Surrogate-model predictions

Crystal, Method, Remark, Result
rhombohedral Al2O3(01-12) on CdP2(010), ML-predicted r2SCAN+rVV10, -, interface separation energy 0.6 J m-2
trigonal SiO2(10-11) on NaH(100), ML-predicted r2SCAN+rVV10, -, interface separation energy 2.1 J m-2
PrMg(110) on Rh(100), ML-predicted r2SCAN+rVV10, -, interface separation energy 4.2 J m-2
PaN(100) on MoB(001), ML-predicted r2SCAN+rVV10, -, interface separation energy 3 J m-2
ScB2(11-20) on AgGaSe2(101), ML-predicted r2SCAN+rVV10, this method failed a lab check: work of separation, interface separation energy 1.5 J m-2
Ta3S2(010) on AlB2-type YSi2(10-11), ML-predicted r2SCAN+rVV10, -, interface separation energy 0.6 J m-2
HfSiS(001) on YB4(001), ML-predicted r2SCAN+rVV10, -, interface separation energy 1.5 J m-2
I4/mmm WSi2(001) on P21/c HfO2(11-1), ML-predicted r2SCAN+rVV10, this method failed a lab check: work of separation, interface separation energy 1.8 J m-2
BaTiF6(10-10) on MgTe2(100), ML-predicted r2SCAN+rVV10, -, interface separation energy 0.4 J m-2
NiAl(110) on PdSb2(110), ML-predicted r2SCAN+rVV10, -, interface separation energy 1.9 J m-2
Sr(001) on a VB(111) substrate, ML-predicted r2SCAN+rVV10, "this method has passed no lab check, and failed one on pairs that react", work of interfacial separation per unit area 2 J m-2
Ni3Si(111) on MgI2(0001), ML-predicted r2SCAN+rVV10, this method failed a lab check: work of separation, interface separation energy 0.4 J m-2
Ta2Se(001) on Cu2ZnGeS4(001), ML-predicted r2SCAN+rVV10, this method failed a lab check: work of separation, interface separation energy 0.4 J m-2
Ba3MgNb2O9(10-12) on cubic SrZrO3(110), ML-predicted r2SCAN+rVV10, -, interface separation energy 2.7 J m-2
PdCoO2(0001) on AgGaTe2(101), ML-predicted r2SCAN+rVV10, this method failed a lab check: work of separation, interface separation energy 2.7 J m-2
Hf(10-11) on CuAu3(100), ML-predicted r2SCAN+rVV10, -, interface separation energy 4.2 J m-2
Li2PdO2(011) on cubic C(111), ML-predicted r2SCAN+rVV10, -, interface separation energy 0.7 J m-2
BaNb4O6(100) on Nd2O2Se(01-11), ML-predicted r2SCAN+rVV10, this method failed a lab check: work of separation, interface separation energy 1.6 J m-2
SrAg5(10-10) on Ga(100), ML-predicted r2SCAN+rVV10, -, interface separation energy 1.6 J m-2
Fd-3m LaRh2(111) on Fm-3m ZrB12(111), ML-predicted r2SCAN+rVV10, -, interface separation energy 4.6 J m-2
Mo(111) on TaP(103), ML-predicted r2SCAN+rVV10, -, interface separation energy 3.5 J m-2
Rh(111) on InP(111)B, ML-predicted r2SCAN+rVV10, this method failed a lab check: work of separation, interface separation energy 3.7 J m-2
Pm-3m NdCd(100) on I4/mmm HfH2(112), ML-predicted r2SCAN+rVV10, -, interface separation energy 2.2 J m-2
NbSe2(0001) on Au(111), ML-predicted r2SCAN+rVV10, -, interface separation energy 1 J m-2
tetragonal MoO2(001) on BAs(110), ML-predicted r2SCAN+rVV10, this method failed a lab check: work of separation, interface separation energy 1.5 J m-2
NdCd(100) on MgGeN2(010), ML-predicted r2SCAN+rVV10, this method failed a lab check: work of separation, interface separation energy 2.9 J m-2
bcc W(110) on LaCuO3(11-20), ML-predicted r2SCAN+rVV10, -, interface separation energy 4.6 J m-2
P-3m1 Nd2O2Se(0001) on P212121 BeO2H2(101), ML-predicted r2SCAN+rVV10, -, interface separation energy 0.9 J m-2
NdSe2(10-2) on RbNdSe2(10-14), ML-predicted r2SCAN+rVV10, -, interface separation energy 0.7 J m-2
Pd5B2(201) on Ni3C(01-12), ML-predicted r2SCAN+rVV10, -, interface separation energy 4.1 J m-2
Ba3Nb2O8(0001) on MgGeP2(100), ML-predicted r2SCAN+rVV10, -, interface separation energy 0.3 J m-2
I4/mmm HfH2(101) on Fm-3m Ag(111), ML-predicted r2SCAN+rVV10, -, interface separation energy 1.9 J m-2